Calculated results with some random noise added

1. alpha-germanium, substitutional boron impurity complexed with a substitutional carbon impurity: approximate HSE binding energy Eb (positive if bound) for neutral pair from neutral constituents -0.45 eV
2. alpha-aluminum(III) oxide [R-3c, No. 167], carbon replacing aluminum complexed with lanthanum replacing aluminum: approximate HSE (remark: C_Al–La_Al(-3) has rearranged away from the named sites; the host may rearrange around C_Al(-3)) binding energy Eb (positive if bound) for (C_Al-La_Al)^{3-} formed from C_Al^{3-} + La_Al^{0} 0.78 eV